A machine-learned model estimated all of the following values to approximate the stated functional; they are not calculations or measurements. Some random noise has been added.

According to ML-estimated r2SCAN+rVV10, the relaxed separation work (lower of the values for leaving the impurity on the film or on the substrate) for SnO2(110) (rutile type) coated with Al(111), with 4.7 nitrogen atoms per square nanometre at the boundary (remark: this method failed a lab check: a work of adhesion's change between two substrates) equals 2.38 J m⁻².
The value we adopt for the ML-estimated r2SCAN relaxed interfacial work of separation of Ag(001) on Ta-terminated TaN(0001) (ε-TaN structure) with 1.4e15 atoms/cm² of fluorine where the two meet (remark: not checked against measurements) is 0.10 J m⁻².
The entry for the Au(111)/AlF3(11-20) (rhombohedral trifluoride type) junction incorporating 5.8 atoms/nm² of hydrogen (remark: this method failed a lab check: a work of adhesion's change between two substrates) records the ML-estimated r2SCAN+rVV10 impurity-modified work of separation as 0.3 J m⁻².
ML-estimated r2SCAN predicts the relaxed film-substrate work of separation for the Au(111)/BaWO4(001) (scheelite type) junction incorporating sulfur at 0.77 monolayer coverage (remark: not checked against measurements) to be about 0.1 J m⁻².
Turning to the Cu(001)/MgF2(110) (rutile type) interface with an amount of nitrogen equivalent to 1/3 ML (remark: not checked against measurements), the ML-estimated r2SCAN work of adhesion (energy per area to part the interface into relaxed surfaces, leaving the impurity where the energy is lower) amounts to 0.01 J m⁻².
Within ML-estimated r2SCAN+rVV10, the work of separation (relaxed separated slabs minus the joined interface, per unit area, with the impurity on its preferred side) for a film of Ru(0001) on NbC(001) (rock salt type) with oxygen at a coverage of 0.45 ML at the interface (remark: this method has passed no lab check, and failed one on pairs that react) comes to 1.63 J m⁻².
Applied to Mo(110) deposited over 10.7 atoms/nm² of oxygen on LaOCl(001) (matlockite type) (remark: not checked against measurements), ML-estimated r2SCAN gives the impurity-modified work of separation as about 0.1 J m⁻².
With exchange and correlation described by ML-estimated r2SCAN+rVV10, the relaxed separation energy per unit area for MgB2(10-11) (aluminium diboride type) covered first with 2.5 atoms/nm² of nitrogen and then with Cu(001) (remark: this method has passed no lab check, and failed one on pairs that react) is 2.2 J m⁻².
The relaxed work of separation (cost per unit area of detaching the film, with the impurity on the more favourable face) for an interface holding boron at 0.88 monolayer coverage between AgMg(110) and CoSi2(111) (fluorite type) (remark: not checked against measurements), according to ML-estimated r2SCAN, is about 1.7 J m⁻².
Density functional theory with ML-estimated r2SCAN puts the interfacial work of separation (both surfaces relaxed, impurity retained by the one that binds it more strongly) for the RuAl(110)/YOF(0001) (rhombohedral oxyfluoride type) junction incorporating 8.1 atoms/nm² of fluorine (remark: not checked against measurements) at 0.4 J m⁻².
What does ML-estimated r2SCAN+rVV10 give for the work of adhesion (energy per area to part the interface into relaxed surfaces, leaving the impurity where the energy is lower) of Sn(100) bonded to CoSi2(110) (fluorite type) with nitrogen impurities at 1.2e15 cm⁻² in between (remark: this method has passed no lab check, and failed one on pairs that react)? 0.57 J m⁻².
Our ML-estimated r2SCAN estimate of the relaxed work of separation (cost per unit area of detaching the film, with the impurity on the more favourable face) for a film of Pt(001) on TeO2(101) (paratellurite type) with aluminum at a coverage of 0.59 ML at the interface (remark: not checked against measurements) is 2.5 J m⁻².
The predicted relaxed film-substrate work of separation for the Al3Sc(111)-on-Ta2C(01-11) (anti-CdI2 type) interface carrying oxygen at 0.21 monolayer coverage (remark: not checked against measurements), using ML-estimated r2SCAN, is 2.0 J m⁻².
Within the ML-estimated r2SCAN approximation, the work of separation (relaxed separated slabs minus the joined interface, per unit area, with the impurity on its preferred side) for a layer of In(101) on a substrate of Hf-terminated SrHfO3(101) (orthorhombic perovskite type) with aluminum at 12.8 atoms per nm² sandwiched between them (remark: not checked against measurements) takes the value about 1.2 J m⁻².
Our ML-estimated r2SCAN+rVV10 estimate of the impurity-modified work of separation for ZrO2(001) (baddeleyite structure) covered first with 5.0e14 atoms/cm² of sulfur and then with Co(0001) (remark: this method failed a lab check: a work of adhesion's change between two substrates) is 0.6 J m⁻².
At the ML-estimated r2SCAN+rVV10 level, the relaxed adhesion energy (work per area to split the interface, minimized over which surface keeps the impurity) for Fe(110) bonded to Pd-terminated PdCoO2(0001) (delafossite type) with an amount of chlorine equivalent to 3/4 ML in between (remark: this method has passed no lab check, and failed one on pairs that react) is about 2.5 J m⁻².
The relaxed work of separation obtained with ML-estimated r2SCAN+rVV10 for the interface between Mg(0001) and Ti2N(111) (anti-rutile type) containing 0.57 ML of aluminum (remark: this method has passed no lab check, and failed one on pairs that react) is 1.7 J m⁻².
ML-estimated r2SCAN+rVV10 | Au(111) in contact with Ti-terminated TiB2(0001) (aluminium diboride type) across an interface containing 1.3e15 sulfur atoms per square centimetre (remark: this method has passed no lab check, and failed one on pairs that react) | work of adhesion (energy per area to part the interface into relaxed surfaces, leaving the impurity where the energy is lower) | 1.04 J m⁻²
